amorphous Si51P25Al24 oxide
functional: ML-r²SCAN+rVV10
remark: a learned potential made the glass
Young's modulus E: 66 GPa

AgBi2SiS4 in P2/m
functional: ML-r²SCAN+rVV10
plasma frequency: 4.2 eV

Na2HgSiO4 in Pc, at 300 K
functional: ML-r²SCAN+U
isotopically pure κph: 1.7 W/m-K

hexagonal GaN (10-10)/hexagonal Cr2AlC (10-10) interface, fit 3
functional: ML-r²SCAN+rVV10
remark: this method failed a lab check
work per unit area to separate the interface into two free surfaces: 1.7 J m-2

ScAlO3 in Pnma, Zr on Sc's site
functional: ML-r²SCAN with HSE06 band edges
remark: further charges may be stable
(+/0) charge transition level above the VBM: 5.7 eV

Nb3Ga2C in P4_132, neutral V_{C} center, C-rich chemical potentials
functional: ML-r2SCAN
formation energy E_f: 1.5 eV

monolayer MoSi2N4 on TiC(100)
functional: ML-r²SCAN+rVV10
work per unit area to rigidly separate the interface: 0.4 J m-2

Cr (100) contact to monolayer antimonene
functional: ML-r²SCAN+rVV10 with HSE06 band edges
remark: this method failed a lab check
n-type Schottky barrier: 1.1 eV

amorphous Si5Se86Te9
functional: ML-r²SCAN+rVV10
remark: a learned potential made the glass
ρ: 4.2 g/cm3

In0.5Al0.5As/In0.875Al0.125As0.1875P0.8125 on ZnSe0.5625Te0.4375(001)
functional: ML-HSE06 with spin–orbit coupling
remark: this method failed a lab check
ΔEv (In0.5Al0.5As relative to In0.875Al0.125As0.1875P0.8125): 0.1 eV

(10-13)-oriented Hf2GaS surface in P6_3/mmc
functional: ML-PBEsol
work function Φ: 3.8 eV

MgSeO4 in Cmcm, Cu_{Mg} center
functional: ML-HSE06
remark: further charges may be stable
(+/0) charge transition level above the VBM: 0.4 eV

Ba3Au2O3S4 in P6_3, for T = 300 K
functional: ML-r2SCAN
isotopically pure κph: 1.1 W/m-K

RbTh2(PO4)3 in C2/c
functional: ML-r2SCAN
E_form: -3.1 eV per atom

In0.9375Ga0.0625As0.9375Sb0.0625/MgS on InP(110)
functional: ML-HSE06 with spin–orbit coupling
remark: this method failed a lab check
ΔEv (In0.9375Ga0.0625As0.9375Sb0.0625 relative to MgS): 2.5 eV

amorphous Al–Si–O–N (25.6 at.% Al, 16.4 at.% Si, 31.9 at.% O and 26.1 at.% N)
functional: ML-r²SCAN with HSE06's shift
remark: a learned potential made the glass; this method failed a lab check
predicted Tauc gap: 4.9 eV